Estimates from a network trained on simulations for possibly hypothetical materials (not calculations):

Calculations on the Ti2N/3C-SiC(110) contact with ML-r²SCAN with HSE06 band edges (remark: this method failed a lab check) yield an n-type Schottky barrier of 0.49 eV.
Calculations on the LaSi2/AlN(000-1) contact with ML-r²SCAN with HSE06 band edges (remark: this method failed a lab check) yield an n-type Schottky barrier of 2.59 eV.